# Properties predicted by machine learning for real and hypothetical materials

ML-r²SCAN run on zinc molybdenum carbide ZnMoC2 (space group P63mc) finished: estimated slope of E_g versus the natural logarithm of volume = 0.36 eV
ML-r²SCAN run on CeAs3O9 (space group C2221) finished: estimated slope of E_g versus the natural logarithm of volume = 1.58 eV
ML-r2SCAN+U+rVV10 run on manganese osmium oxide Mn5OsO12 (space group C2/m) finished: estimated slope of E_g versus the natural logarithm of volume = 0.98 eV
ML-r²SCAN run on BaZnV2O7 (barium zinc divanadate) (space group P21/c) finished: estimated slope of E_g versus the natural logarithm of volume = 0.44 eV
ML-r2SCAN+U run on W3Re2O16 (space group P21/c) finished: estimated slope of E_g versus the natural logarithm of volume = -0.43 eV
ML-r2SCAN+rVV10 run on AtI (space group Cmcm) finished: estimated slope of E_g versus the natural logarithm of volume = 1.05 eV
ML-r²SCAN run on CsCr5Te8As4Se10 (space group Cc) finished: estimated slope of E_g versus the natural logarithm of volume = 1.07 eV
ML-r²SCAN run on Y4Si2O7N2 (space group P21/c) finished: estimated slope of E_g versus the natural logarithm of volume = -2.60 eV
ML-r2SCAN+rVV10 run on rubidium bismuth oxide Rb3BiO16 (space group P-3m1) finished: estimated slope of E_g versus the natural logarithm of volume = 0.25 eV
ML-r²SCAN run on BaGeOS (space group Pbcm) finished: estimated slope of E_g versus the natural logarithm of volume = 0.76 eV
ML-r2SCAN+rVV10 run on ZnC4N6 (Zn(dca)2) (space group Pnma) finished: estimated slope of E_g versus the natural logarithm of volume = 1.61 eV
ML-r2SCAN+U run on Ca2PdTeO6 (space group Fm-3m) finished: estimated slope of E_g versus the natural logarithm of volume = -2.20 eV
ML-r2SCAN+rVV10 run on N14H10O2 (space group P-1) finished: estimated slope of E_g versus the natural logarithm of volume = 1.12 eV
ML-r²SCAN run on GaTaO4 (space group Cmmm) finished: estimated slope of E_g versus the natural logarithm of volume = -0.76 eV
ML-r²SCAN run on Fr2Cu2GeS4 (space group P2/c) finished: estimated slope of E_g versus the natural logarithm of volume = -2.90 eV
ML-r2SCAN+rVV10 run on Mg2CaAsN (space group Imma) finished: estimated slope of E_g versus the natural logarithm of volume = 0.62 eV